# Neural-network predictions

| formula | space group | functional | N(E_F) [per eV per atom] |
|---|---|---|---|
| Ce2NiGa12 | P3m1 | ML-DFT (r2SCAN) | 0.351 |
| Mo2Sb3As2 | C2/m | ML-r2SCAN+rVV10 | 0.370 |